Estimates from a network trained on simulations for known or invented materials.

We ran ML-DFT (r2SCAN) on a (001)-oriented surface of K3BeVZn4S3O6 (P2_1/c, #14) (from the bulk band edges) and found that its electron affinity is 1.9 eV.